CuScSnSeS2 in No. 63 by ML-DFT (r2SCAN) → distance to the next valence band 0.049 eV
Y4Ni3Ge2P4Rh in Immm by ML-DFT (r2SCAN) → least unscreened plasma energy over polarisations 1.89 eV
Ir-Au-Be compound Ir2Au4Be3 in No. 139 by ML-DFT (r2SCAN) → states at Fermi level 0.288 per eV per atom
Hf26K14.6O59.3 glass by ML-r2SCAN+rVV10 (remark: a learned potential made the glass) → mean bond length 2.360 Å